Machine-learning estimates, not calculations

ML-estimated HSE run on alpha-quartz SiO2 in P3221, As on O's site next to interstitial F finished: E_bind for neutral pair from neutral constituents (positive = bound) = 3.69 eV
ML-predicted HSE run on zinc-blende SiGe, Sb–Be defect pair (Sb_Si–Be_i), an ordered alloy finished: E_bind for Sb_Si^+1 + Be_i^0 -> (Sb_Si–Be_i)^+1 (positive = bound) = 0.22 eV
ML-estimated r²SCAN run on bulk 2H-WSe2 in P63/mmc, migration of the Re interstitial, +3 charge state finished: migration barrier = 1.59 eV
surrogate HSE run on 4H-SiC, Ge–Zn defect pair (Ge_C–Zn_Si) finished: E_bind for Ge_C^+1 + Zn_Si^+1 -> (Ge_C–Zn_Si)^+2 (positive = bound) = 1.49 eV
surrogate HSE run on HfZrO4 in Pc, Ti–W defect pair (Ti_Hf–W_Hf), an ordered alloy finished: E_bind for n-type limit, E_F = E_c (positive = bound) = -0.86 eV
ML-HSE run on polar orthorhombic HfO2 in Pca21, O–vacancy defect pair (O_Hf–V_O) (remark: shallow levels aren't counted) finished: (-4/-5) level relative to the valence band maximum = 5.4 eV
ML-estimated HSE run on sinoite (Si2N2O), vacancy–H defect pair (V_O–H_i) finished: E_bind for V_O^+2 + H_i^+1 -> (V_O–H_i)^+3 (positive = bound) = -1.08 eV
ML-estimated HSE run on theta-Al2O3 in C2/m, complex of a substitutional Si impurity at the Al site and interstitial vanadium finished: E_bind for neutral pair from neutral constituents (positive = bound) = 1.38 eV
ML-estimated HSE run on HfSiO4 in I41/amd, Ga on Hf's site next to Ti on Hf's site (remark: shallow levels aren't counted) finished: (-2/-3) level relative to the valence band maximum = 6.62 eV
ML-r²SCAN run on wurtzite BeO in P63mc, migration of the vanadium interstitial, +1 charge state finished: migration barrier = 1.85 eV
surrogate HSE run on bixbyite In2O3, Mo–Mn defect pair (Mo_In–Mn_i) (remark: shallow levels aren't counted) finished: (+3/+2) level relative to the valence band maximum = 1.68 eV
surrogate HSE run on GaN, Li–Cu defect pair (Li_Ga–Cu_i) finished: E_bind for n-type limit, E_F = E_c (positive = bound) = 2.23 eV
surrogate HSE run on BN in F-43m, Zr on B's site next to interstitial Cu (remark: shallow levels aren't counted) finished: (-1/-2) level relative to the valence band maximum = 5.75 eV
surrogate r²SCAN run on GaP, migration of the Br interstitial, +3 charge state finished: migration barrier = 1.69 eV
ML-estimated HSE run on Si in Fd-3m, Cr migration by the interstitial mechanism, diamond-cubic, charge 0 finished: migration barrier = 1 eV
ML-HSE run on MgO, P–Li defect pair (P_Mg–Li_i) (remark: shallow levels aren't counted) finished: (-1/-2) level relative to the valence band maximum = 6.29 eV
ML-estimated HSE run on beta-Ga2O3 in C2/m, C on Ga's site next to interstitial Na (remark: shallow levels aren't counted) finished: (+2/0) level relative to the valence band maximum = 3.9 eV
estimated HSE run on cubic Sc2O3 in Ia-3, Ca on Sc's site next to interstitial H (remark: shallow levels aren't counted) finished: (+1/0) level relative to the valence band maximum = 0.41 eV
ML-estimated HSE run on GaAs, Cd–Si defect pair (Cd_Ga–Si_As) finished: E_bind for neutral pair from neutral constituents (positive = bound) = 0.13 eV
estimated HSE run on α-SnO in P4/nmm, Fe–Ga defect pair (Fe_Sn–Ga_Sn) (remark: shallow levels aren't counted) finished: (+1/0) level relative to the valence band maximum = 0.18 eV
ML-estimated r²SCAN run on fluorite-type CaF2 in Fm-3m, migration of the Be interstitial, +2 charge state finished: migration barrier = 0.95 eV
estimated HSE run on baddeleyite (ZrO2), F–W defect pair (F_O–W_Zr) (remark: shallow levels aren't counted) finished: (0/-1) level relative to the valence band maximum = 5.05 eV
ML-HSE run on 2H-WS2 in P63/mmc, Be on W's site next to Ga on W's site (remark: shallow levels aren't counted) finished: (-1/-2) level relative to the valence band maximum = 0.58 eV
ML-estimated HSE run on AlN, Fe–Hf defect pair (Fe_Al–Hf_Al) finished: E_bind for neutral pair from neutral constituents (positive = bound) = 2.41 eV